Fddd TiSi2(010) on Pnma Sr3GeO(010) by ML-r²SCAN+rVV10 with HSE06 band edges (remark: this method failed a lab check) -> electron barrier 0.8 eV
fcc Ag (110)/orthorhombic TlF (001) contact, fit 3 by ML-r²SCAN+rVV10 with HSE06 band edges (remark: this method failed a lab check) -> electron barrier 0.9 eV
cubic RuAl (110)/ilmenite-type CaSnO3 (0001) contact by ML-r²SCAN+rVV10 with HSE06 band edges (remark: this method failed a lab check) -> electron barrier 0.8 eV
P6422 TaSi2(10-10) on Pbca PdS2(001) by ML-r²SCAN+rVV10 with HSE06 band edges (remark: this method failed a lab check) -> electron barrier 0.4 eV